Rough figures, taken from calculations and perturbed at random.

Modelling the PbBi2Te4/Bi2Te3 vdW heterojunction (remark: this method failed a lab check: barrier for holes) with approximate r²SCAN+rVV10 with HSE06 band edges, one finds that the hole barrier from the lower sheet into the upper is about 0.1 eV.
If approximate r²SCAN+rVV10 with HSE06 band edges is used for the SnSe/MoSi2N4 vdW heterojunction (remark: this method failed a lab check: barrier for holes), the resulting hole barrier from the lower sheet into the upper is -1.37 eV.
Question: For the ZrSeS/MoSe2 vdW heterojunction (remark: this method failed a lab check: barrier for holes), what is the hole barrier from the lower sheet into the upper in approximate r²SCAN+rVV10 with HSE06 band edges? Answer: 0.17 eV.
For the hole barrier from the lower sheet into the upper for the MgBr2/PtTe2 vdW heterojunction (remark: this method failed a lab check: barrier for holes), the approximate r²SCAN+rVV10 with HSE06 band edges value is about 3.57 eV.
For the hole barrier from the lower sheet into the upper for the ZrNBr/BiITe vdW heterojunction (remark: this method failed a lab check: barrier for holes), the approximate r²SCAN+rVV10 with HSE06 band edges value is about 1.0 eV.
Estimated hole barrier from the lower sheet into the upper for the ZrSe2/PtTe2 vdW heterojunction (remark: unreliable, as it has next to no gap; this method failed a lab check: barrier for holes) (approximate r²SCAN+rVV10 with HSE06 band edges): 1.03 eV.
For the PtSe2/ZnPS3 vdW heterojunction (remark: this method failed a lab check: barrier for holes), approximate r²SCAN+rVV10 with HSE06 band edges gives the hole barrier from the lower sheet into the upper as about -0.8 eV.
The approximate r²SCAN+rVV10 with HSE06 band edges number for the hole barrier from the lower sheet into the upper of HfS2 on SiH (remark: this method failed a lab check: barrier for holes) is 1.27 eV.
Next is the BN/PdSe2 vdW heterojunction (remark: this method failed a lab check: barrier for holes), where approximate r²SCAN+rVV10 with HSE06 band edges puts the hole barrier from the lower sheet into the upper at 0.24 eV.
For the hole barrier from the lower sheet into the upper for the BiOCl/BiITe vdW heterojunction (remark: this method failed a lab check: barrier for holes), the approximate r²SCAN+rVV10 with HSE06 band edges value is about 2.7 eV.
